README: all listed values are machine-learned estimates of what the stated method would give and should not be cited as calculations or measurements. Some random noise has been added.

For the pairing energy (isolated neutral defects minus neutral pair, positive if bound) of B on the Ge sublattice and interstitial Fe in adjacent positions in the SiGe lattice, ML-predicted HSE06 yields 1.33 eV.
Checked the ML-predicted r2SCAN impurity-modified work of separation for Pt(001) on delafossite-type PtCoO2(01-12) with 2.9e14 atoms/cm² of Cl where the two meet (remark: not checked against measurements) and got 0.50 J/m2.
Entry for an interface between HfSn and Si(001) containing substitutional As on the Si site (remark: an idealized interface): ML-predicted r2SCAN solute segregation energy (energy with the dopant at its preferred interface site less that with it in the semiconductor) = -0.6 eV.
Result for the first-neighbour pair formed by substitutional Bi on the Si site and Fe occupying one Si site in β-Si3N4, ML-predicted HSE06 level, complex binding energy (sum of the two neutral formation energies minus that of the neutral pair): about 4.9 eV.
Density functional theory with ML-predicted r2SCAN+rVV10 puts the relaxed separation energy per unit area for Cr(110)/NbN(110) (rock salt structure) with 3.1e14 atoms/cm² of O between film and substrate (remark: this method has passed no lab check, and failed one on pairs that react) at 3.0 J/m2.
ML-predicted HSE06 | the Sr_Y substitutional defect and an interstitial H atom in adjacent positions in the Y2O3 (Ia-3) lattice | pair dissociation energy (energy needed to split the neutral pair into isolated neutral defects) | 5.06 eV
